CaIr2 (Imma); ML-PBEsol + spin-orbit coupling; phonon-limited resistivity at 300 K: 54 μΩ cm
(1 1 3) Pt5CoP surface (P4/mmm, No. 123); ML-r2SCAN; work function: 5.34 eV